These calculated values have been blurred a little, so none is exact.

For Nb dissolved in Pt at 400 K, we find the approximate r2SCAN E_seg,min to be about -0.09 eV.
Based on approximate r2SCAN, the rigid work of separation for largely disordered TiZr on an a-HfO2 substrate, with 7 O/nm² at the interface (remark: a learned potential made the glass) is estimated at 3.08 J/m^2.
Within the approximate r2SCAN approximation, the max. ETS over solute jumps for vacancy-mediated tungsten diffusion on the hafnium sublattice in polar orthorhombic hafnium dioxide (Pca21, 2- charge state) takes the value about 2.92 eV.
The approximate r2SCAN data give the lowest calculated energy vs. the NN pair (charge 0, separation 4.34 Å) for the Sc_Hf-F_O complex in ferroelectric orthorhombic hafnium dioxide as about 0.25 eV.
Estimated ΔΦBn for B for Ge in the film (site 3, with 4 Ti and 3 Si as neighbours) at a contact of amorphous Ti0.50(Si,Ge)0.50 on Si0.5Ge0.5, wide sample 3 (approximate r2SCAN (VASP, relaxed, force limit: 0.01)): about 0.0 eV.
Note on Ga on Si's site next to interstitial Cr in diamond cubic Si (Fd-3m): binding energy of the complex for neutral defects (energy cost of separating the pair) with approximate HSE06 is about 2.2 eV.
For the conduction band lineup (top layer measured from the bottom layer) of WSeS/MoSe2 bilayer, approximate r2SCAN+rVV10 with HSE06 band edges yields about -0.33 eV.
Estimated charge-state transition level (-/3-) referenced to the VBM for the Y_Zr-Ta_Hf complex in ordered Hf0.5Zr0.5O2 (Pc, chemically ordered alloy) (remark: some electrons of Ta_Hf–Y_Zr(-3) may be the host's own) (approximate r2SCAN): about 3.93 eV.
Note that the approximate r2SCAN max. ETS over solute jumps for vacancy-mediated oxygen diffusion on the nitrogen sublattice in β-trisilicon tetranitride (P63/m, 2+ charge state) (remark: At the highest saddle the closed shell isn't the lowest electronic state) is about 4.8 eV.
Q: What is the approximate PBE0 charge-state transition level (3-/4-) referenced to the VBM for Ge on Al's site next to Zr on Al's site in α-Al2O3 (R-3c) (remark: some electrons of Ge_Al–Zr_Al(-3) may be the host's own; some electrons of Ge_Al–Zr_Al(-4) may be the host's own; Ge_Al–Zr_Al(-4) may not be converged; the host may rearrange around Ge_Al–Zr_Al(-4))? A: 8.87 eV.
For the valence band lineup (bottom layer measured from the top layer) for SnO/CdBr2 bilayer (remark: this method failed a lab check: barrier for holes), the approximate r2SCAN+rVV10 with HSE06 band edges value is about -1.66 eV.
The table lists the approximate HSE06 binding energy of the complex for Hf_Si[0] + Mg_Si[2-] -> (Hf_Si–Mg_Si)[2-] (energy cost of separating the pair) for the Mg_Si-Hf_Si complex in beta-trisilicon tetranitride as about 0.63 eV.
The approximate r2SCAN+rVV10 with HSE06 band edges value of the n-type Schottky barrier height for single-layer MoSSe (Se side down) on a Ni(100) electrode (remark: this method failed a lab check: a barrier's change between two contacts, against spectra) is about 0.6 eV.
The approximate r2SCAN GB segregation free energy for Tl dissolved in Cu at 650 K is -0.65 eV.
System: the Ti_Hf-S_O complex in baddeleyite-type hafnium dioxide; functional: approximate r2SCAN; metastable charge-state transition level (4+/3+) referenced to the VBM: about 1.5 eV.
Method: approximate r2SCAN; property: segregation energy E_seg from the GaAs interior; structure: oxygen substituted for arsenic or phosphorus at the interface between In0.5Ga0.5P and the GaAs(001) substrate (incorporated dose: 0.78x10^14 at/cm2); value: about -0.6 eV.
When ZrSSe/MoSTe bilayer (remark: unreliable, as it has next to no gap; this method failed a lab check: barrier for holes) is treated with approximate r2SCAN+rVV10 with HSE06 band edges, the valence band lineup (bottom layer measured from the top layer) is 1.1 eV.
Approximate HSE06 + SOC conduction band lineup (second layer measured from the first layer) for Ga0.875In0.125As/AlSb0.125As0.875, (001) orientation, at the in-plane lattice constant of InP: 0.52 eV.
